Rough figures, taken from calculations and perturbed at random

| Formula | Symmetry | System | Method | Remark | Result |
|---|---|---|---|---|---|
| 4H-SiC | - | 1NN complex of a vacancy left by a missing Si atom with the B_C substitutional defect | approximate HSE06 | B_C–v_Si(-1) can rearrange into a lower defect; B_C–v_Si can rearrange into a lower defect; v_Si can rearrange into a lower defect | binding energy (positive if they attract) (B_C(-1) + v_Si(0) → B_C–v_Si(-1)) 1.09 eV |
| HfO2 | Pca21 | In migration by the interstitial mechanism, polar orthorhombic, charge +1 | approximate HSE06 | - | diffusion barrier (along [0 0 1]) 1.18 eV |
| diamond-cubic Ge | Fd-3m | complex of a N_Ge substitution and a Si atom occupying a Ge site | approximate HSE06 | - | binding energy of the pair in charge state +1 -0.01 eV |
| zinc-blende AlAs | F-43m | H_i-H_i pair | approximate HSE06 | - | neutral complex dissociation energy 3.13 eV |
| CuAu-I ordered InGaAs2 | P-4m2 | Te_As-V_In pair, an ordered alloy | approximate HSE06 | - | -1/-2 charge-state transition energy above the VBM 0.63 eV |
| C | Fd-3m | extra C atom between lattice sites and Al substituting for C side by side | approximate HSE06 | Al_C–C_i(+2) has rearranged away from the named sites | stabilization energy of the pair in Al_C(+1) + C_i(+1) → Al_C–C_i(+2) 4.14 eV |
| diamond cubic Si | Fd-3m | nearest-neighbor pair of interstitial C and substitutional As on the Si sublattice | approximate HSE06 | - | transition level below conduction band (0/-1) -0.18 eV |
| rutile SnO2 | - | Li in interstitial configuration in charge state +1 | approximate HSE06 | - | hopping barrier for long-range diffusion (along [0 0 1]) 0.26 eV |
| wurtzite GaN | - | C on Ga's site next to Ge on Ga's site | approximate HSE06 | - | ε(+2/+1) referenced to the valence band edge 2.89 eV |
| α-Al2O3 | - | nearest-neighbour configuration of Mg substituting for Al and Y occupying one Al site | approximate HSE06 | - | +2/+1 transition level relative to the CBM (downward) 8.42 eV |
| sinoite (Si2N2O) | - | F_O-N_O pair | approximate HSE06 | the host may rearrange around F_O(0) | binding energy in the neutral charge state 3.51 eV |
| LiTaO3 | - | Ni interstitial [+2], rhombohedral, unpaired electrons: 2 | approximate r2SCAN | - | migration barrier (within the (0 0 1) plane) 2.22 eV |
| zinc-blende GaP | - | substitutional N on the P sublattice | approximate HSE06 | at or just beyond a band edge in HSE06 | 0/-1 level relative to the VBM 2.7 eV |
| InP | F-43m | La migration by the interstitial mechanism, zinc-blende, charge +3 | approximate HSE06 | - | migration barrier (in all three dimensions) 0.97 eV |
| Cu | Fm-3m | Pd hopping via vacancies, fcc, on Cu's site, paired with a vacancy of Cu | approximate r2SCAN | - | energy barrier for diffusion (excluding formation) (in all three dimensions) 0.75 eV |
| Hf0.5Zr0.5O2 in hafnia's polar orthorhombic form, with Hf and Zr in alternate (001) planes | - | complex of W substituting for Hf and the Mg-on-Hf substitution at nearest-neighbour separation | approximate HSE06 | - | pair binding energy at total charge +1 1.19 eV |